A fitted model's guesses (not calculations).

I1 Nb3 O8 Zn1 [C2] by ML-DFT (r2SCAN) -> F_vib(50 K) 63 meV atom⁻¹
TlAsP2S6 [P21] by ML-DFT (r2SCAN) -> F_vib(50 K) 43 meV atom⁻¹
K10Na3AlAg2As6 [P1] by ML-r2SCAN+rVV10 -> F_vib(50 K) 21 meV atom⁻¹
F1 Li1 O4 Se1 Zn1 [Pnma] by ML-DFT (r2SCAN) -> F_vib(50 K) 68 meV atom⁻¹